Machine-learning estimates, not calculations

{"formula": "IGZO", "sg": "P2/m, #10", "case": "rhenium-yttrium pair (Re_{Ga}–Y_{In}), ordered alloy phase", "xc": "ML-estimated HSE", "binding energy (positive if they attract) (Fermi level at mid-gap) [eV]": 0.08}
{"formula": "β-silicon nitride", "sg": "P6_3/m, #176", "case": "carbon-tin pair (C_{Si}–Sn_{Si})", "xc": "ML-estimated HSE", "binding energy (positive if they attract) (between neutral defects) [eV]": 0.45}